{"compound": "(001)-oriented AgAlBr₃Cl surface", "space_group": "P1, no. 1", "system": "from the bulk band edges", "method": "ML-r2SCAN+rVV10", "valence band maximum below the vacuum level [eV]": 7.2}
{"compound": "(012)-oriented Ag₃PtSbTe₄ surface", "space_group": "Pbca, no. 61", "method": "ML-r2SCAN+rVV10", "vacuum work function [eV]": 4.9}
{"compound": "AlV/a-ZrO₂ gate stack, interfacial oxygen 4.5 nm⁻²", "method": "ML-DFT-r2SCAN", "remark": "a learned potential made the glass", "unrelaxed W_sep [J/m^2]": 2.9}
{"compound": "CaBi2Se4", "space_group": "R-3m", "method": "ML-r2SCAN+rVV10", "average LTC at 300 K excluding isotope scattering, from r2SCAN Boltzmann transport calculations [W/(m K)]": 2.5}
{"compound": "(150)-oriented YInHfS₄ surface", "space_group": "Cmcm, no. 63", "method": "ML-DFT-r2SCAN", "valence band maximum below the vacuum level [eV]": 5.5}
{"compound": "Li2Ni2B12O21", "space_group": "C2/c", "method": "ML-r2SCAN+U", "K0 [GPa]": 91}
{"compound": "TaNbRu₆", "space_group": "Fm3̄m, no. 225", "method": "ML-DFT-r2SCAN", "plasma frequency ωp [eV]": 7.0}
{"compound": "NiCuIn₄", "space_group": "Amm2, no. 38", "method": "ML-DFT-r2SCAN", "modulus of elasticity in shear [GPa]": 35}
{"compound": "monolayer GaTe on V(110)", "method": "ML-r2SCAN+rVV10", "unrelaxed work of adhesion [J/m^2]": 1.4}
{"compound": "(112)-oriented Ir₄Be₃Zn surface", "space_group": "P4/mmm, no. 123", "method": "ML-r2SCAN+rVV10", "vacuum work function [eV]": 5.1}
{"compound": "BaCaAu", "space_group": "P21/c", "system": "(001) surface", "method": "ML-DFT-r2SCAN", "E_surf [J/m^2]": 0.4}
{"compound": "HfTaSi", "space_group": "P-3m1", "method": "ML-DFT-r2SCAN", "K0 [GPa]": 169}